Learned estimates of DFT results (not simulated directly).

1. La3AgSnSe7 (P63): ML-r²SCAN + SOC CB spin splitting 0.9 meV
2. titanium ruthenium arsenide Ti2Ru3As2 (R3m): ML-r²SCAN + SOC CB spin splitting 0.2 meV
3. barium actinium tantalum oxide Ba2AcTaO6 (R-3): ML-r²SCAN + SOC CB spin splitting 0.0 meV
4. Rb3Li2SnAs3 (Cmce): ML-r²SCAN + SOC CB spin splitting 0.0 meV
5. Ge15H14O4 (P-1): ML-r²SCAN + SOC CB spin splitting 0.0 meV
6. cesium cadmium selenide Cs6CdSe4 (P63mc): ML-r²SCAN + SOC CB spin splitting 0.0 meV
7. Gd3SiO5N (Cmc21): ML-r²SCAN + SOC CB spin splitting 0.1 meV
8. Ba2BeMoO6 (Fm-3m): ML-r²SCAN + SOC CB spin splitting 0.0 meV
9. Rb4HCl3 (Cmmm): ML-r²SCAN + SOC CB spin splitting 0.0 meV
10. K2NiHF3 (Immm): ML-r²SCAN + SOC CB spin splitting 0.0 meV
11. strontium zinc phosphide Sr2ZnP2 (Cmc21): ML-r²SCAN + SOC CB spin splitting 0.0 meV
12. BaCa2HgS4 (I-4): ML-r²SCAN + SOC CB spin splitting 0.1 meV
13. GdBiFe2O6 (P21/m): ML-r²SCAN + SOC CB spin splitting 0.0 meV
14. thallium scandium indium bromide Tl2ScInBr6 (R-3): ML-r²SCAN + SOC CB spin splitting 0.0 meV
15. potassium lanthanum yttrium oxide K4La3YO8 (R-3m): ML-r²SCAN + SOC CB spin splitting 0.0 meV
16. C12H14NaN7O3 (C2/c): ML-r²SCAN + SOC CB spin splitting 0.0 meV
17. C11H11AgAs2Se3S (P-1): ML-r²SCAN + SOC CB spin splitting 0.0 meV
18. potassium thallium rhodium oxide K3Tl2RhO6 (C2/m): ML-r²SCAN + SOC CB spin splitting 0.0 meV
19. sodium erbium oxide NaErO2 (R-3m): ML-r²SCAN + SOC CB spin splitting 0.0 meV
20. Cs2K2NaIn3P4 (Ibam): ML-r²SCAN + SOC CB spin splitting 0.0 meV
21. lithium tantalum hydride Li4TaH9 (C2/c): ML-r²SCAN + SOC CB spin splitting 0.0 meV
22. LiZr2SnP2S12 (P4/n): ML-r²SCAN + SOC CB spin splitting 0.0 meV
23. Al2Cd2C2O9 (R-3c): ML-r²SCAN + SOC CB spin splitting 0.0 meV
24. barium cadmium thallium fluoride BaCdTlF7 (C2/c): ML-r²SCAN + SOC CB spin splitting 0.0 meV
25. Na7O2Cl3 (I4/mmm): ML-r²SCAN + SOC CB spin splitting 0.0 meV
26. cesium potassium sulfide CsKS (P4/nmm): ML-r²SCAN + SOC CB spin splitting 0.0 meV
27. C12H14AgN7O3 (C2/c): ML-r²SCAN + SOC CB spin splitting 0.0 meV
28. Cs(H2)(SH) (Pmc21): ML-r²SCAN + SOC CB spin splitting 0.1 meV
29. Bi3TiSbO9 (P21): ML-r²SCAN + SOC CB spin splitting 55.1 meV
30. Si2Ge3Te2Se5S3 (P63/m): ML-r²SCAN + SOC CB spin splitting 0.0 meV
31. C20H16Br2O4S2 (P-1): ML-r²SCAN + SOC CB spin splitting 0.0 meV
32. Ba3CaSb2O9 (P-1): ML-r²SCAN + SOC CB spin splitting 0.0 meV